{"compound": "Cs2Th(PO4)2", "space_group": "I41/amd", "method": "ML-r²SCAN", "linear pressure coefficient of E_g [meV/GPa]": 61}
{"compound": "GaTeSe2", "space_group": "Pm, no. 6", "method": "ML-r2SCAN+rVV10", "linear pressure coefficient of E_g [meV/GPa]": -17}
{"compound": "SrVP2O7", "space_group": "P2_1/c, no. 14", "method": "ML-r2SCAN+U", "linear pressure coefficient of E_g [meV/GPa]": 10}
{"compound": "PbF2", "space_group": "I4/mmm, no. 139", "method": "ML-r²SCAN", "linear pressure coefficient of E_g [meV/GPa]": -14}